Estimated by a model fitted to DFT

{"formula": "C2/m NbTe2 (20-1)/P6_3/mmc Hf (0001) stack", "xc": "estimated r2SCAN+rVV10", "ideal work of separation (W_sep) [J/m2]": 2.12}
{"formula": "P6/mmm YGa2 (10-11)/I4/mmm Hf3Te2 (001) stack", "xc": "estimated r2SCAN+rVV10", "ideal work of separation (W_sep) [J/m2]": 0.65}
{"formula": "P4_2/nmc HfO2 (001)/R-3m B (01-12) stack", "xc": "estimated r2SCAN+rVV10", "ideal work of separation (W_sep) [J/m2]": 3.01}
{"formula": "Imm2 Cu2GeTe3 (121)/P2_1/c MoO2 (100) stack", "xc": "estimated r2SCAN+rVV10", "ideal work of separation (W_sep) [J/m2]": 0.97}
{"formula": "Pm-3n V3Si(100) on P-3m1 SnSe2(0001)", "xc": "estimated r2SCAN+rVV10", "remark": "this method failed a lab check: work of separation", "ideal work of separation (W_sep) [J/m2]": 3.25}
{"formula": "I4_1/amd Sn (110)/Immm Rb2PtS2 (001) stack", "xc": "estimated r2SCAN+rVV10", "remark": "this method failed a lab check: work of separation", "ideal work of separation (W_sep) [J/m2]": 0.39}
{"formula": "I4/mmm In(110) on Fm-3m LaSb(100)", "xc": "estimated r2SCAN+rVV10", "ideal work of separation (W_sep) [J/m2]": 0.89}
{"formula": "P6222 TaGe2(10-10) on I41/a CaWO4(112)", "xc": "estimated r2SCAN+rVV10", "remark": "this method failed a lab check: work of separation", "ideal work of separation (W_sep) [J/m2]": 1.13}
{"formula": "P21/m TaSe3(001) on P63/mmc SrIn2P2(0001)", "xc": "estimated r2SCAN+rVV10", "remark": "this method failed a lab check: work of separation", "ideal work of separation (W_sep) [J/m2]": 1.12}
{"formula": "P-3m1 Mg3Nb6O11 (11-20)/P2/c InTaO4 (110) stack", "xc": "estimated r2SCAN+rVV10", "ideal work of separation (W_sep) [J/m2]": 2.09}
{"formula": "P6_3/mmc NiSb (10-11)/P-3m1 MgI2 (01-11) stack", "xc": "estimated r2SCAN+rVV10", "remark": "this method failed a lab check: work of separation", "ideal work of separation (W_sep) [J/m2]": 0.71}
{"formula": "I4/mmm HfH2 (101)/P-4m2 Si3Ge (210) [diamond structure (310)] stack", "xc": "estimated r2SCAN+rVV10", "remark": "this method failed a lab check: work of separation", "ideal work of separation (W_sep) [J/m2]": 2.06}